Estimates for ideal, clean interfaces

Within ML-r²SCAN+rVV10, fluorite-type PtIn<sub>2</sub> (111) on a zinc-blende ZnTe (111)A substrate (remark: this method failed a lab check: work of separation) is found to have a work of separation of 0.83 J/m². Within ML-r²SCAN+rVV10, C15 NdPt<sub>2</sub> (110) on a cubic LaPt<sub>2</sub> (110) substrate is found to have a work of separation of 3.54 J/m². Within ML-r²SCAN+rVV10, tetragonal PdHg (111) on a tetragonal TiAl (101) substrate is found to have a work of separation of 3.04 J/m². the Ca (111)/LaAlO<sub>3</sub> (10−10) (rhombohedral perovskite type) interface was studied in ML-r²SCAN+rVV10 (remark: this method failed a lab check: a work of adhesion's change between two substrates), where its work of separation equals 1.11 J/m².